Surrogate-model predictions

Q: What does ML-r²SCAN+rVV10 give for Pm-3m Sc₃InN (110) on a Pa-3 ruthenium ditelluride (100) substrate (remark: this method failed a lab check: work of separation)?
A: The work of separation is 2.38 J/m².

Q: What does ML-r²SCAN+rVV10 give for Im-3m niobium (110) on a P-3m1 SrMg₂Sb₂ (10-11) substrate (remark: this method failed a lab check: work of separation)?
A: The work of separation is 1.47 J/m².

Task: estimate the ML-r²SCAN+rVV10 result for P4/mmm platinum manganese (001) on a P-4m2 AlInAs₂ (001) [zincblende (100)] substrate (remark: this method failed a lab check: work of separation).
Answer: work of separation 2.01 J/m²

Task: estimate the ML-r²SCAN+rVV10 result for P6₃/mcm Zr₅Si₃ (10-10) on a Pm-3m VIr₃ (100) substrate.
Answer: work of separation 5.72 J/m²

Task: estimate the ML-r²SCAN+rVV10 result for Pm-3m HfRu (110) on a F-43m cadmium telluride (111)A substrate (remark: this method failed a lab check: work of separation).
Answer: work of separation 1.65 J/m²

Task: estimate the ML-r²SCAN+rVV10 result for Cmcm CrB(010) on P4/mmm TiAl(001).
Answer: work of separation 6.77 J/m²

Task: estimate the ML-r²SCAN+rVV10 result for Cmcm nickel monoboride (110) on a Cmcm Zr₃AlN (021) substrate.
Answer: work of separation 4.48 J/m²

Task: estimate the ML-r²SCAN+rVV10 result for I4/mmm Sr2ZnN2(001) on I41/a CaMoO4(001).
Answer: work of separation 0.88 J/m²

Q: What does ML-r²SCAN+rVV10 give for Fd-3m Pd₁₃Te₃ (100) on a R-3m Ti₈C₅ (01-12) substrate?
A: The work of separation is 4.02 J/m².

Task: estimate the ML-r²SCAN+rVV10 result for zinc (0001) in contact with lanthanum aluminate (10−10) (remark: this method failed a lab check: a work of adhesion's change between two substrates).
Answer: work of separation 0.67 J/m²

Q: What does ML-r²SCAN+rVV10 give for Pm-3m MgAg(110) on P63/mmc Pm(0001)?
A: The work of separation is 2.02 J/m².

Q: What does ML-r²SCAN+rVV10 give for P6₃/mcm Zr₅Al₃C (10-10) on a P-43m copper niobium selenide (110) substrate (remark: this method failed a lab check: work of separation)?
A: The work of separation is 1.97 J/m².